Machine-learning estimates, not calculations

formula, method, remark, result
cubic LaNi2(110) grown on fcc Co(110), ML-estimated r2SCAN+rVV10, -, separation work 4 J m⁻²
tetragonal Hf3Ge2(110) grown on cubic NaBr(110), ML-estimated r2SCAN+rVV10, this method failed a lab check: work of separation, separation work 0.7 J m⁻²
pyrite-type PdSb2(111) grown on D03 LaMg3(111), ML-estimated r2SCAN+rVV10, -, separation work 3 J m⁻²
Pm-3m LaMg(100) on Fddd Sc2Te3(001), ML-estimated r2SCAN+rVV10, this method failed a lab check: work of separation, separation work 1.4 J m⁻²
hexagonal LaGa2(10-11) grown on tetragonal NbP(101), ML-estimated r2SCAN+rVV10, -, separation work 2.2 J m⁻²
β-Mo2N(101) grown on α-Ti3AlC2(0001), ML-estimated r2SCAN+rVV10, -, separation work 4.3 J m⁻²
body-centered tetragonal In(001) grown on WC-type MoP(10-11), ML-estimated r2SCAN+rVV10, -, separation work 2.3 J m⁻²
R-3c LaCuO3(11-20) on P6/mmm ThNi2(10-10), ML-estimated r2SCAN+rVV10, -, separation work 5.9 J m⁻²
cubic Co2MnSi(111) grown on orthorhombic Pb3O4(110), ML-estimated r2SCAN+rVV10, this method failed a lab check: work of separation, separation work 2 J m⁻²
P4/nmm SnO(001) on Fm-3m CsF(100), ML-estimated r2SCAN+rVV10, -, separation work 0.2 J m⁻²
fcc Rh(100) grown on tetragonal Zr3Te(100), ML-estimated r2SCAN+rVV10, -, separation work 4.3 J m⁻²
tetragonal ZrAl3(001) grown on CrB-type NiB(111), ML-estimated r2SCAN+rVV10, -, separation work 3 J m⁻²
face-centered cubic Ni(111) grown on MoSi2-type TaNi2(110), ML-estimated r2SCAN+rVV10, -, separation work 4.8 J m⁻²
monoclinic Gd3BiO3(100) grown on cubic GaAs(110), ML-estimated r2SCAN+rVV10, -, separation work 1.2 J m⁻²
SrO-terminated SrTiO3(001) covered by CuPd(110), ML-estimated r2SCAN+rVV10, this method failed a lab check: a work of adhesion's change between two substrates, ideal work of separation (W_sep) 1 J m⁻²
Pm-3m HoTl(100) on Pm-3n V3Si(110), ML-estimated r2SCAN+rVV10, -, separation work 3.6 J m⁻²
MAX-phase Zr2InN(10-10) grown on hexagonal Dy(10-10), ML-estimated r2SCAN+rVV10, -, separation work 2 J m⁻²
P-421c Pd4S(001) on F-43m GaAs(100), ML-estimated r2SCAN+rVV10, this method failed a lab check: work of separation, separation work 3.1 J m⁻²
I-42d CuGaSe2(110) on R-3 TiNb3O6(10-11), ML-estimated r2SCAN+rVV10, -, separation work 1 J m⁻²
Ru(0001) on Cu2O(111) (cuprite structure), ML-estimated r2SCAN+rVV10, this method failed a lab check: a work of adhesion's change between two substrates, ideal work of separation (W_sep) 2.4 J m⁻²
ZrC(001) covered by La(111), ML-estimated r2SCAN+rVV10, "this method has passed no lab check, and failed one on pairs that react", ideal work of separation (W_sep) 2.2 J m⁻²
bcc K(111) grown on D022 NbGa3(001), ML-estimated r2SCAN+rVV10, -, separation work 1.1 J m⁻²
hexagonal Nb4AlC3(0001) grown on hexagonal Hf(0001), ML-estimated r2SCAN+rVV10, -, separation work 4.8 J m⁻²
cubic YB12(110) grown on TaN(10-10) [P-6m2], ML-estimated r2SCAN+rVV10, -, separation work 2.8 J m⁻²
Au(001) on ReB2(11−20) (rhenium diboride structure), ML-estimated r2SCAN+rVV10, "this method has passed no lab check, and failed one on pairs that react", ideal work of separation (W_sep) 3.1 J m⁻²
I-42d CuGaS2(101) on Cmce KO(110), ML-estimated r2SCAN+rVV10, -, separation work 0.7 J m⁻²
L12 NbRh3(110) grown on cubic BaSnO3(100), ML-estimated r2SCAN+rVV10, this method failed a lab check: work of separation, separation work 2.5 J m⁻²
tetragonal MoSi2(101) grown on hexagonal Re(10-10), ML-estimated r2SCAN+rVV10, -, separation work 4.5 J m⁻²
NiGe(111) covered by Ti(0001), ML-estimated r2SCAN+rVV10, "this method has passed no lab check, and failed one on pairs that react", ideal work of separation (W_sep) 4.2 J m⁻²
orthorhombic GeS(001) grown on pyrochlore Gd2Ti2O7(110), ML-estimated r2SCAN+rVV10, -, separation work 0.6 J m⁻²
B1 NaI(100) grown on cubic CeO2(111), ML-estimated r2SCAN+rVV10, -, separation work 0.3 J m⁻²
Fm-3m Cu(110) on Pm-3m LaPd3(100), ML-estimated r2SCAN+rVV10, -, separation work 3.4 J m⁻²